compound; space group; case; theory; remark; result
monoclinic CuNiSi2O6; C2/c; -; ML-DFT-r2SCAN; -; effective mass of a hole (m*h) 12.3 m_e
Fd-3m MgCu2(110) on Fd-3m Si(110); -; -; ML-r²SCAN+rVV10; this method failed a lab check; interface separation energy 2.77 J m-2
monoclinic YAuSe2; P2/m; (100) facet; an ML model of the study of adsorption in HSE06+D4 (starting from r²SCAN's structures); -; S adsorption energy (HSE06+D4) 0.34 eV
orthorhombic La3Pd2V9; Imm2; neutral palladium-site vacancy (v_Pd), Pd-rich; ML-DFT-r2SCAN; -; defect formation enthalpy ΔHf 2.68 eV
monoclinic NbV10Mo4PdAu; Cm; (11-1) facet; ML-DFT-r2SCAN; -; E_vac − EF 4.01 eV
silicon calcium magnesium oxynitride glass (Si0.49Ca0.46Mg0.05O0.89N0.4); -; -; ML-DFT-r2SCAN; a learned potential made the glass; static relative permittivity 10.7
Se0.6Ge0.34Te0.06 glass; -; -; ML-r²SCAN+rVV10; a learned potential made the glass; formation energy -0.17 eV atom⁻¹
monoclinic MoO3 (molybdic anhydride); C2/c; -; ML-r²SCAN+rVV10; without LO-TO splitting; highest-frequency Γ mode without LO–TO splitting 1016 cm-1